Learned estimates of DFT results (not first-principles results).

Calculations on LiSm₂YTe₅ [#13] with ML-r2SCAN+rVV10 yield a mean κ_lat at 300 K with no phonon–isotope scattering (r2SCAN phonon BTE) of 1.56 W/(m·K).
Calculations on Cu2HgIn2S5 [C2] with ML-r2SCAN yield a mean κ_lat at 300 K with no phonon–isotope scattering (r2SCAN phonon BTE) of 1.88 W/(m·K).
Calculations on LiAlSiO4 [Pc] (at 300 K) with ML-r2SCAN+U yield a phonon thermal conductivity of the isotopically pure crystal of 12.8 W/(m·K).
Calculations on KRb₃RaCO₃F₄ [#2] (300 K) with ML-r2SCAN yield a phonon thermal conductivity of the isotopically pure crystal of 0.67 W/(m·K).
Calculations on Na₂ZnSiTe₄ [#82] (300 K) with ML-r2SCAN+rVV10 yield a phonon thermal conductivity of the isotopically pure crystal of 0.52 W/(m·K).
With ML-r2SCAN, we obtain for YF3 [Pnma] (at 300 K) a phonon thermal conductivity of the isotopically pure crystal of 4.7 W/(m·K).
With ML-r2SCAN, we obtain for La(SO₄)(OH) [#14] (300 K) a phonon thermal conductivity of the isotopically pure crystal of 1.78 W/(m·K).
With ML-r2SCAN, we obtain for Ho₂WO₆ [#71] a mean κ_lat at 300 K with no phonon–isotope scattering (r2SCAN phonon BTE) of 5.7 W/(m·K).
Calculations on Rb₃VS₄ [#217] (temperature: 300) with ML-r2SCAN+rVV10 yield a mean κ_lat at 300 K with no phonon–isotope scattering (r2SCAN phonon BTE) of 0.48 W/(m·K).
Calculations on MgCdCuF₆ [#163] (300 K) with ML-r2SCAN+U yield a phonon thermal conductivity of the isotopically pure crystal of 3.7 W/(m·K).
Calculations on MgBeGe2P4 [I-4] with ML-r2SCAN yield a mean κ_lat at 300 K with no phonon–isotope scattering (r2SCAN phonon BTE) of 31.3 W/(m·K).
Calculations on MgSc₂F₈ [#12] (300 K) with ML-r2SCAN yield a phonon thermal conductivity of the isotopically pure crystal of 5.6 W/(m·K).
Calculations on Zn₂Ti₃Se₂S₆ [#96] (300 K) with ML-r2SCAN+rVV10 yield a phonon thermal conductivity of the isotopically pure crystal of 4.4 W/(m·K).
Calculations on KLi₄PuSe₃S [#4] (temperature: 300) with ML-r2SCAN+rVV10 yield a mean κ_lat at 300 K with no phonon–isotope scattering (r2SCAN phonon BTE) of 1.96 W/(m·K).
With ML-r2SCAN, we obtain for HgBi₂Se₄ [#227] a mean κ_lat at 300 K with no phonon–isotope scattering (r2SCAN phonon BTE) of 0.81 W/(m·K).
With ML-r2SCAN, we obtain for Ra₂ZrO₄ [#138] (300 K) a phonon thermal conductivity of the isotopically pure crystal of 2.56 W/(m·K).
With ML-r2SCAN, we obtain for Si₁₀Ge [#113] (300 K) a phonon thermal conductivity of the isotopically pure crystal of 59 W/(m·K).
With ML-r2SCAN, we obtain for Cs₂Be₂In₄PdS₉ [#99] (300 K) a phonon thermal conductivity of the isotopically pure crystal of 0.90 W/(m·K).
Calculations on MgBeHgTeS₂ [#19] (300 K) with ML-r2SCAN yield a phonon thermal conductivity of the isotopically pure crystal of 1.40 W/(m·K).
Calculations on C28H34 [P-1] (at 300 K) with ML-r2SCAN yield a phonon thermal conductivity of the isotopically pure crystal of 1.82 W/(m·K).
Calculations on LaSmTe3 [Pnma] with ML-r2SCAN yield a mean κ_lat at 300 K with no phonon–isotope scattering (r2SCAN phonon BTE) of 1.34 W/(m·K).
Calculations on Tb₃NaSeS₇ [#173] (300 K) with ML-r2SCAN yield a phonon thermal conductivity of the isotopically pure crystal of 1.41 W/(m·K).
With ML-r2SCAN+rVV10, we obtain for K2NiTe2 [Immm] (at 300 K) a phonon thermal conductivity of the isotopically pure crystal of 2.26 W/(m·K).
With ML-r2SCAN, we obtain for MgSe2 [P2/c] a mean κ_lat at 300 K with no phonon–isotope scattering (r2SCAN phonon BTE) of 5.0 W/(m·K).
With ML-r2SCAN+U, we obtain for BaFe₂O₄ [#36] (300 K) a phonon thermal conductivity of the isotopically pure crystal of 2.38 W/(m·K).
With ML-r2SCAN, we obtain for NaGaO₂ [#166] a mean κ_lat at 300 K with no phonon–isotope scattering (r2SCAN phonon BTE) of 12.6 W/(m·K).
Calculations on L-LiTa₃O₈ with ML-r2SCAN yield a mean κ_lat at 300 K with no phonon–isotope scattering (r2SCAN phonon BTE) of 3.3 W/(m·K).
Calculations on MgSnAsP [I212121] with ML-r2SCAN+rVV10 yield a mean κ_lat at 300 K with no phonon–isotope scattering (r2SCAN phonon BTE) of 13.9 W/(m·K).
Calculations on Mg₂Hf₅O₁₂ [#1] (300 K) with ML-r2SCAN yield a phonon thermal conductivity of the isotopically pure crystal of 5.2 W/(m·K).
Calculations on CuC3N7H2 [P21/c] (at 300 K) with ML-r2SCAN yield a phonon thermal conductivity of the isotopically pure crystal of 1.53 W/(m·K).
Calculations on CuBeGaSe₃ [#20] (temperature: 300) with ML-r2SCAN yield a mean κ_lat at 300 K with no phonon–isotope scattering (r2SCAN phonon BTE) of 10.1 W/(m·K).
With ML-r2SCAN, we obtain for Rb2C2 [Pnma] (temperature: 300) a mean κ_lat at 300 K with no phonon–isotope scattering (r2SCAN phonon BTE) of 1.40 W/(m·K).